Machine-learning estimates for real and hypothetical materials (not first-principles results):

According to ML-r²SCAN, Al8CoRh2 in Immm, #71 has a free-carrier plasma frequency of 3.66 eV.
According to ML-r²SCAN, GaHfNTi2 in P4/mmm, #123 has a free-carrier plasma frequency of 1.96 eV.
At the ML-r²SCAN level, CuGe2Zr in P4/nmm, #129 shows a free-carrier plasma frequency of 4.48 eV.
According to ML-r²SCAN, Cu2FeMg4Rh in P-6m2, #187 has a free-carrier plasma frequency of 3.80 eV.
At the ML-r²SCAN level, Ag3Mn4SnY2 in P-4m2, #115 shows a free-carrier plasma frequency of 2.43 eV.
According to ML-r²SCAN, Nb14FeIr in P4/mmm has a free-carrier plasma frequency of 5.56 eV.
According to ML-r²SCAN, Al12Ni2Pd5TaV in Fm-3, #202 has a free-carrier plasma frequency of 2.77 eV.
At the ML-r²SCAN level, AgMgW in Cmcm, #63 shows a free-carrier plasma frequency of 5.11 eV.
At the ML-r²SCAN level, HfNb2VC3N in P4/mmm shows a free-carrier plasma frequency of 5.09 eV.
At the ML-r²SCAN level, BaTe7Zr5 in Cmcm, #63 shows a free-carrier plasma frequency of 1.88 eV.
According to ML-r²SCAN, CoFe5W2 in Amm2, #38 has a free-carrier plasma frequency of 2.99 eV.
According to ML-r²SCAN, Al5Ge5Mn2 in Cmcm, #63 has a free-carrier plasma frequency of 2.63 eV.
According to ML-r²SCAN, As2Ni37Sb21Y8 in Ama2, #40 has a free-carrier plasma frequency of 2.17 eV.
At the ML-r²SCAN level, GaMg2SbY in I4mm, #107 shows a free-carrier plasma frequency of 4.44 eV.
According to ML-r²SCAN, AuGa3Sc4 in I4/m, #87 has a free-carrier plasma frequency of 2.44 eV.
At the ML-r²SCAN level, CrTa5Zn4 in P4/mmm, #123 shows a free-carrier plasma frequency of 3.60 eV.
According to ML-r²SCAN, Hf2MnSn6 in C2/m, #12 has a free-carrier plasma frequency of 2.98 eV.
According to ML-r²SCAN, HfRhScZn in P4mm, #99 has a free-carrier plasma frequency of 3.75 eV.
According to ML-r²SCAN, Ag2GaMg2 in C2/m, #12 has a free-carrier plasma frequency of 6.36 eV.
At the ML-r²SCAN, from the Fermi surface level, KNb2Si2Te2Se4 in Immm shows a ⟨ħω_p⟩ of 2.10 eV.
At the ML-r²SCAN level, C2LuTa in C2221, #20 shows a r2SCAN plasma frequency of 2.59 eV.
According to ML-r²SCAN+rVV10, Bi3CoCsY3 in I4/mcm, #140 has a free-carrier plasma frequency of 1.35 eV.
At the ML-r²SCAN level, IrMgPd in Imma, #74 shows a free-carrier plasma frequency of 4.71 eV.
According to ML-r²SCAN, Au2Co3Ga in P-6m2, #187 has a free-carrier plasma frequency of 5.37 eV.
At the ML-r²SCAN level, Ag4Bi3Cr4Cu4Si in Pmmn, #59 shows a free-carrier plasma frequency of 3.16 eV.
According to ML-r²SCAN, Y2Mg4TiVP5 in R3m has a free-carrier plasma frequency of 1.61 eV.
At the ML-r²SCAN level, Ga3InPd4 in R3, #146 shows a free-carrier plasma frequency of 4.67 eV.
According to ML-r²SCAN+rVV10, AsBaSr2 in R3m, #160 has a free-carrier plasma frequency of 1.08 eV.
At the ML-r²SCAN level, As3Ni7Sr2Zn in I-4m2, #119 shows a free-carrier plasma frequency of 2.95 eV.
At the ML-r²SCAN level, Hf3Cu2Al3 in Cmcm shows a free-carrier plasma frequency of 3.14 eV.
According to ML-r²SCAN, AgMoZr6 in I4/mmm, #139 has a free-carrier plasma frequency of 3.40 eV.
According to ML-r²SCAN, B2HfOs in Pnma, #62 has a free-carrier plasma frequency of 2.19 eV.